Approximate values: calculated results with some random noise added.

Evaluating the E(+1/0) - E_VBM for the N-vacancy pair (NS–VS) in 2H-molybdenum disulphide with approximate HSE gives about -0.32 eV.
The approximate r²SCAN (Ansatz, on VASP's structure, k points: 4, spin orbit: False) electron injection barrier shift for a-Hf0.50Si0.50/Si interface model 1 with B_Si in plane 3 (site 2, 4 Si in the first shell) is 0.54 eV.
What does approximate HSE give for the ΔE for impurity transfer (bulk Si → bulk Si0.5Ge0.5) of In in place of Ge or Si at the interface of Si0.5Ge0.5 on Si(001) (1.69×10¹⁴ per cm²) (remark: the alloy is an ordered stand-in)? about -0.35 eV.
Entry for 1L-MoSSe (Se side down) supported on Zr(0001): approximate r²SCAN+rVV10 work of separation without relaxation = 2.2 J m-2.
System: substitutional Mg on the Al, Ga or In site at the In0.5Al0.5As/In0.5Ga0.5As(001) heterointerface (1.44 × 10¹⁴ atoms per square centimeter); functional: approximate HSE; substitutional impurity energy on the aluminum site in the bulk region of In0.5Al0.5As, referenced to the principal interface site: 0.14 eV.
The short answer is that the approximate r²SCAN with HSE06 band edges barrier height ΦBp for MgY on a 4H-SiC(000-1) substrate (remark: this method failed its lab check) is 1.48 eV.
Going by approximate r²SCAN+rVV10, the work of separation (WoS) for a Pm(0001) (P6_3/mmc)/Ca3GeO(121) (Imma) stack (remark: this method failed a lab check: work of separation) should be 1.1 J m-2.
Entry for interstitial Be (Be(i)) diffusion in ordered zinc-blende InGaAs2 (+2 charge state): approximate r²SCAN migration barrier in the (0 0 1) plane = about 0.83 eV.
Entry for the H-H pair (H(i)–H(i)) in ferroelectric orthorhombic hafnia: approximate r²SCAN metastable E(+2/+1) - E_VBM = about 4.48 eV.
